# Surrogate-model predictions for possibly hypothetical materials (not calculations)

Calculations on the (1 1 0) surface of orthorhombic HgZn3Si4As8 (space group P222_1, No. 17) with ML-r²SCAN yield an ionization potential of 5.26 eV.
Calculations on a pair of Zn_Pd and Pd_Zn antisite defects in tetragonal Pd2AgZn3 (space group P4/mmm, No. 123) (charge: 0) with ML-r²SCAN yield an energy cost of swapping two nearby atoms of 0.63 eV.
With ML-r²SCAN, we obtain for tetragonal Na2ZnGeS4 (space group I-4, No. 82) a total (electronic + ionic) dielectric constant of 8.2.
With ML-HSE, we obtain for H_i in trigonal ordered MoSe0.5S1.5 (space group P3m1, No. 156) (remark: further charges may be stable) an E(0/1+) - E_VBM of 1.03 eV.
With ML-r2SCAN with HSE06 band edges, we obtain for N on O's site in La3InO6 (space group Cmc21) (in the growth that favours it most) (remark: further charges may be stable) a midgap formation energy of 2.62 eV.
With ML-r²SCAN, we obtain for SrCaMo4O14 (space group P21/c) a formation energy from the elements of -2.45 eV per atom.
Calculations on the (111) surface of PdZn (space group Pm-3m) with ML-r²SCAN yield a work function Φ of 4.46 eV.
Calculations on orthorhombic Sc6Ni2Ge (space group Immm, No. 71) with ML-GGA-PBEsol yield a room-temperature resistivity of 209 uOhm cm.
Calculations on a dilute V solute in Ag (space group Fm-3m) with ML-r²SCAN yield an enthalpy of dissolution of the solute from its elemental form of 1.01 eV.
With an ML model of a dielectric-dependent hybrid+SOC, we obtain for the junction between PbTiO3 and LaScO3 grown on K0.5Ag0.5TaO3(001) (remark: this method failed a lab check) an electron barrier from the first layer into the second layer of 2.80 eV.
With ML-r2SCAN+rVV10, we obtain for neutral V_O in triclinic K4Ge2O5 (space group P-1, No. 2) (in the oxygen-rich limit) an energy of formation of 3.87 eV.
Calculations on the junction between GaAs and Al0.75Ga0.25As0.0625Sb0.9375 grown on GaAs(001) with ML-HSE06+SOC (remark: this method failed a lab check) yield an electron barrier from the first layer into the second layer of 0.04 eV.
With ML-r2SCAN+rVV10, we obtain for Bi(0001) on top of VN(001) (remark: this method failed a lab check) a work of separation W_sep of 0.62 J m⁻².
With ML-r²SCAN, we obtain for trigonal YMnP2Se (space group P-31m, No. 162) a formation energy from the elements of -1.07 eV per atom.
Calculations on ScZr2Zn6 (space group P6/mmm) with ML-r²SCAN yield a ħω_p of 4.13 eV.
Calculations on the (11-21) surface of hexagonal SrAl2 (space group P6/mmm, No. 191) with ML-r²SCAN yield a work function Φ of 3.20 eV.
Calculations on monoclinic Y2HfSnW2O12 (space group P2, No. 3) (temp. 300 K) with ML-r2SCAN+rVV10 yield a monoisotopic lattice thermal conductivity of 2.37 W m-1 K-1.
With ML-r2SCAN+D3, we obtain for amorphous Se53Si6Sn10Te31 (remark: a learned potential made the glass) a predicted Eg excluding tail states of 1.22 eV.
Calculations on bilayer Hf5P2S4 with ML-r2SCAN+rVV10 (remark: this method failed a lab check) yield an ideal work of separation of 0.386 J m⁻².
Calculations on I4/mmm Pt2Si(100) on Cmcm ScGe2(010) with ML-r2SCAN+rVV10 (remark: this method failed a lab check) yield a work of separation W_sep of 2.97 J m⁻².
Calculations on triclinic Dy2TeSO (space group P-1, No. 2) with ML-r²SCAN yield an orientation-averaged linear expansion coefficient α(300 K) of 9.5 ppm/K.
Calculations on Hg0.5Cd0.5Te/Cd0.25Mg0.75Te on InSb(110) with ML-HSE06+SOC (remark: this method failed a lab check) yield an electron barrier from the first layer into the second layer of 1.26 eV.
Calculations on the TiSe2/1L InSe junction with ML-r2SCAN+rVV10 with HSE06 band edges (remark: this method failed a lab check) yield a barrier height ΦBn of 1.34 eV.
With ML-r²SCAN, we obtain for amorphous Al0.45B0.4Hf0.1Si0.05O1.575 (remark: a learned potential made the glass) an ε(0) of 7.01.